{"formula": "LaSc3Ni8", "sg": "P3m1", "xc": "ML-r²SCAN", "unscreened plasma frequency [eV]": 2.37}
{"formula": "Y6IrAu2", "sg": "P-3m1", "xc": "ML-r²SCAN", "unscreened plasma frequency [eV]": 2.55}
{"formula": "Hf2YRhAu2Al3", "sg": "Amm2", "xc": "ML-r²SCAN", "unscreened plasma frequency [eV]": 3.21}
{"formula": "ZrPtZn", "sg": "P-62m", "xc": "ML-r²SCAN", "unscreened plasma frequency [eV]": 3.59}